Crystal & Space group & Method & Shear modulus [GPa] \\
\hline
YScAl8Fe2 & I-42m & ML-r²SCAN & 71 \\
MnNi5Cd4 & P4/mmm, tetragonal & ML-r²SCAN & 48 \\
Ca2Bi & I4/mmm, tetragonal & ML-r²SCAN & 26 \\
K2Cr2TeSe3 & Imm2, orthorhombic & ML-r²SCAN & 21 \\